Estimates for ideal, clean interfaces

Task: estimate the ML-estimated r²SCAN+rVV10 result for Co2FeAl(111) on a LaB6(111) substrate.
Answer: work of separation 2.7 J/m2

Q: What does ML-estimated r²SCAN+rVV10 give for RuGe(110) on a Ca2SnO4(101) substrate?
A: The work of separation is 1.25 J/m2.

Task: estimate the ML-estimated r²SCAN+rVV10 result for Si2CN4(100) on an IrAs3(110) substrate.
Answer: work of separation 1.11 J/m2

Q: What does ML-estimated r²SCAN+rVV10 give for ZrSiS(001) on a PrCd(100) substrate?
A: The work of separation is 1.68 J/m2.

Task: estimate the ML-estimated r²SCAN+rVV10 result for MoP(10-10) on an Al(100) substrate.
Answer: work of separation 2.12 J/m2

Q: What does ML-estimated r²SCAN+rVV10 give for I41/amd Mo2N(001) on P63/mmc Zn(0001)?
A: The work of separation is 2.28 J/m2.

Q: What does ML-estimated r²SCAN+rVV10 give for NbSe2(0001) on a PdTe(0001) substrate?
A: The work of separation is 0.96 J/m2.

Task: estimate the ML-estimated r²SCAN+rVV10 result for Nb(110) on a SrNb2O6(101) substrate (remark: this method failed a lab check: work of separation).
Answer: work of separation 2.21 J/m2

Q: What does ML-estimated r²SCAN+rVV10 give for ZrRh3(111) on a rhombohedral Ga2O3(01-12) substrate (remark: this method failed a lab check: work of separation)?
A: The work of separation is 2.48 J/m2.

Task: estimate the ML-estimated r²SCAN+rVV10 result for KH(100) on a BeO(11-20) substrate.
Answer: work of separation 0.25 J/m2

Q: What does ML-estimated r²SCAN+rVV10 give for In(110) on a WP2(021) substrate?
A: The work of separation is 1.37 J/m2.

Q: What does ML-estimated r²SCAN+rVV10 give for Li(110) on GaPO4(01−12) (berlinite structure) (remark: this method failed a lab check: a work of adhesion's change between two substrates)?
A: The work of separation is 2.36 J/m2.